Estimates for ideal, clean interfaces

Formula & Method & Remark & Work of separation [J m⁻²] \\
\hline
Y$_{2}$BiO$_{2}$ (001)/cubic ZnS (110) interface & surrogate r²SCAN+rVV10 & this method failed a lab check: work of separation & 1.56 \\
Ir (001) coating on SrF$_{2}$ (110) (fluorite type) & surrogate r²SCAN+rVV10 & this method failed a lab check: a work of adhesion's change between two substrates & 0.58 \\
NbC (100)/BeO (11$\bar{2}$0) interface & surrogate r²SCAN+rVV10 & this method failed a lab check: work of separation & 2.05 \\
Fe$_{3}$Si (100)/Si (100) interface & surrogate r²SCAN+rVV10 & this method failed a lab check: work of separation & 4.4 \\
P4/mmm FePt(100) on Pm-3m TiRu(111) & surrogate r²SCAN+rVV10 & - & 4.76 \\
Cr$_{3}$Si (110)/CuAl (11$\bar{2}$) interface & surrogate r²SCAN+rVV10 & - & 4.77 \\
Fm-3m Ir(111) on Pm-3m LiTl(110) & surrogate r²SCAN+rVV10 & - & 3.14 \\
MnAl (001)/YPt$_{2}$ (111) interface & surrogate r²SCAN+rVV10 & - & 3.57 \\
K (110) coating on MoSi-terminated Mo$_{3}$Si (001) (A15 type) & surrogate r²SCAN+rVV10 & this method has passed no lab check, and failed one on pairs that react & 1.07 \\
Pm-3n Mo3Si(100) on I-42m Cu2CdSnS4(001) & surrogate r²SCAN+rVV10 & this method failed a lab check: work of separation & 2.33 \\
P213 RhSi(100) on P63/m Nb3Se4(10-10) & surrogate r²SCAN+rVV10 & - & 1.56 \\
Os (0001) coating on LiYF$_{4}$ (101) (scheelite type) & surrogate r²SCAN+rVV10 & this method failed a lab check: a work of adhesion's change between two substrates & 0.64 \\